Machine-learning estimates, not calculations

Magnesium at an indium site paired with a W_Zn substitution in crystalline InGaZnO4, with Ga and Zn ordered in rows was studied in surrogate HSE06 (remark: shallow levels aren't counted), where its ε(+2/+1) above the valence band maximum equals 2.39 eV.
Substitutional Se on the O sublattice next to a C_i interstitial in α-Al2O3 was studied in ML-predicted HSE06 (remark: shallow levels aren't counted), where its (-1/-2) level measured from the valence band maximum equals 5.59 eV.
Interstitial Be next to interstitial Cr in HfO2 (Pca21) was studied in surrogate HSE06 (remark: shallow levels aren't counted), where its location of ε(+4/+3) above the valence band edge equals 2.78 eV.
Within estimated HSE06, a Mn_Al substitution next to a Sc_Al substitution in wurtzite AlN (remark: shallow levels aren't counted) is found to have a ε(+2/+1) − E_V of 0.65 eV.